Approximate values: calculated results with some random noise added.

What does approximate HSE06 hybrid DFT give for the binding energy (positive if they attract) (v_O(+2) + v_O(+2) → v_O–v_O(+4)) of the (Va_O + Va_O) complex in wurtzite ZnO (remark: v_O–v_O(+4) may not be converged)? -1.6 eV.
The binding energy (positive if they attract) (P_Si(+1) + v_Zr(-2) → P_Si–v_Zr(-1)) for the (P_Si + Va_Zr) complex in ZrSiO4 (No. 141) (remark: P_Si–v_Zr can rearrange into a lower defect), according to approximate HSE06 hybrid DFT, is about 1.2 eV.
Using approximate r2SCAN meta-GGA, we find that the binding energy (positive if they attract) (S_P(+1) + Zn_Ga(-1) → S_P–Zn_Ga(0)) for the (S_P + Zn_Ga) complex in 3C-GaP is 0.82 eV.
The approximate r2SCAN meta-GGA result for the binding energy (positive if they attract) (O_N(-3) + v_N(-1) → O_N–v_N(-4)) of the (O_N + Va_N) complex in β-Si3N4 (No. 176) (remark: the host may rearrange around O_N–v_N(-4); O_N–v_N(-4) may not be converged; the host may rearrange around O_N(-3); some electrons of O_N(-3) may be the host's own) is 1.01 eV.
Next is the (Hf_Si + P_Si) complex in β-Si3N4 (No. 176), where approximate HSE06 hybrid DFT puts the binding energy (positive if they attract) (Hf_Si(0) + P_Si(+1) → Hf_Si–P_Si(+1)) at about -0.2 eV.
The table lists the approximate HSE06 hybrid DFT binding energy (positive if they attract) (Fermi level at the host's own trapped hole's level) for the (C_O + F_O) complex in m-HfO2 (remark: C_O–F_O(+7) has rearranged away from the named sites; C_O–F_O(+7) may not be converged; the host may rearrange around C_O(+6); C_O(+6) may not be converged) as -0.89 eV.
The approximate HSE06 hybrid DFT binding energy (positive if they attract) (Li_Al(-1) + O_N(+1) → Li_Al–O_N(0)) for Li on Al's site next to O on N's site in wurtzite AlN (P63mc) is about 1.8 eV.
With the approximate HSE06 hybrid DFT functional, the binding energy (positive if they attract) (B_N(-1) + B_N(-1) → B_N–B_N(-2)) for the (B_N + B_N) complex in h-BN (No. 194) works out to about 0.92 eV.
Note on F on O's site next to N on O's site in β-Ga2O3 (C2/m): binding energy (positive if they attract) (F_O(+1) + N_O(-1) → F_O–N_O(0)) with approximate PBE0 is 0.96 eV.
We report the approximate HSE06 hybrid DFT binding energy (positive if they attract) (In_Si(-1) + O_i(0) → In_Si–O_i(-1)) for the (In_Si + O_i) complex in diamond cubic Si as -0.56 eV.
Approximate HSE06 hybrid DFT | the (N_O + Si_Al) complex in alpha-Al2O3 | binding energy (positive if they attract) (N_O(+2) + Si_Al(+1) → N_O–Si_Al(+3)) | -0.4 eV
If approximate PBE0 is used for the (Ga_Hf + Va_O) complex in ordered Hf0.5Zr0.5O2 (No. 7, an ordered alloy), the resulting binding energy (positive if they attract) (Ga_Hf(0) + v_O(+2) → Ga_Hf–v_O(+2)) is 0.88 eV.
The predicted binding energy (positive if they attract) (Ga_Al(0) + N_i(+1) → Ga_Al–N_i(+1)) for the (Ga_Al + N_i) complex in wurtzite AlN (No. 186), using approximate PBE0, is about 0.2 eV.
For the binding energy (positive if they attract) (F_S(0) + v_S(0) → F_S–v_S(0)) of the (F_S + Va_S) complex in molybdenite (MoS2) (No. 194), approximate r2SCAN meta-GGA yields 0.1 eV.
We consider the (N_O + Y_La) complex in A-type La2O3, for which the approximate HSE06 hybrid DFT binding energy (positive if they attract) (Fermi level at mid-gap) is about 0.28 eV.
Approximate r2SCAN meta-GGA | the (Si_In + Va_P) complex in cubic InP (No. 216) | binding energy (positive if they attract) (Si_In(+1) + v_P(0) → Si_In–v_P(+1)) | about 0.34 eV
